Surrogate-model predictions:

1. Au4Ge3 (I41/amd): ML-DFT (PBEsol) intrinsic resistivity at 300 K 34 μΩ cm
2. niobium sulfide (Nb2S) (P6_3/mmc): ML-r2SCAN meta-GGA intrinsic resistivity at 300 K 53 μΩ cm
3. Mg2Cu2Ge (Fdd2): ML-r2SCAN meta-GGA intrinsic resistivity at 300 K 22 μΩ cm
4. MgRhGe (Pnma): ML-r2SCAN meta-GGA intrinsic resistivity at 300 K 29 μΩ cm
5. Zr-Rh-Bi compound Zr2RhBi (Fm-3m): ML-DFT (PBEsol) intrinsic resistivity at 300 K 64 μΩ cm
6. LaRhAl4Sn2 (P4/mmm): ML-r2SCAN meta-GGA intrinsic resistivity at 300 K 34 μΩ cm
7. UTaTi2Po6W2 (P4mm): ML-r2SCAN meta-GGA intrinsic resistivity at 300 K 97 μΩ cm
8. Fe-Sn-Rh-Au compound Fe4Sn5Rh6Au5 (I4/mmm): ML-DFT (PBEsol) intrinsic resistivity at 300 K 25 μΩ cm
9. barium manganese sulfide (Ba3Mn2S7) (I4/mmm): ML-r2SCAN meta-GGA intrinsic resistivity at 300 K 88 μΩ cm
10. yttrium zinc telluride (Y4ZnTe3) (Pm-3m): ML-r2SCAN meta-GGA intrinsic resistivity at 300 K 44 μΩ cm
11. Pr2O2Sn3 (Cmcm): ML-r2SCAN meta-GGA intrinsic resistivity at 300 K 45 μΩ cm
12. ScB2C (Pbam): ML-DFT (PBEsol) intrinsic resistivity at 300 K 21 μΩ cm
13. La-Zn-Sn compound La5Zn4Sn (Fmmm): ML-r2SCAN meta-GGA intrinsic resistivity at 300 K 137 μΩ cm
14. Sr-Er-Fe-Ir compound Sr6Er6Fe17Ir2 (C2/m): ML-r2SCAN meta-GGA intrinsic resistivity at 300 K 105 μΩ cm
15. lutetium zirconium oxide (Lu3ZrO) (Pm-3m): ML-DFT (PBEsol) intrinsic resistivity at 300 K 63 μΩ cm
16. Y-Pd-In compound Y4Pd2In5 (P2/m): ML-r2SCAN meta-GGA intrinsic resistivity at 300 K 41 μΩ cm
17. YbTeAl2 (Cmcm): ML-r2SCAN meta-GGA intrinsic resistivity at 300 K 35 μΩ cm
18. CaMgCo4H7Ru2 (Fm-3m): ML-DFT (PBEsol) intrinsic resistivity at 300 K 33 μΩ cm
19. thorium copper silicide (ThCu2Si2) (I4/mmm): ML-r2SCAN meta-GGA intrinsic resistivity at 300 K 22 μΩ cm
20. barium zirconium telluride (BaZr2Te4) (C2/m): ML-DFT (PBEsol) intrinsic resistivity at 300 K 133 μΩ cm
21. neptunium silicide (NpSi) (Fm-3m): ML-DFT (PBEsol) intrinsic resistivity at 300 K 59 μΩ cm
22. YMn3GaReMo2 (Fm-3m): ML-r2SCAN meta-GGA intrinsic resistivity at 300 K 108 μΩ cm
23. titanium nickel antimonide (Ti4NiSb2) (I4/mcm): ML-r2SCAN meta-GGA intrinsic resistivity at 300 K 112 μΩ cm
24. Hf3CN2 (C2/m): ML-r2SCAN meta-GGA intrinsic resistivity at 300 K 14 μΩ cm